Surrogate-model predictions

1. beta-Si3N4 (P63/m), As_Si-V_N pair: ML-HSE06 binding energy of the complex formed via As_Si(+1) + v_N(-1) → As_Si–v_N(0) 2.93 eV
2. rutile GeO2, C_O-P_Ge complex: estimated HSE06 binding energy at E_F = the conduction band's bottom 1.64 eV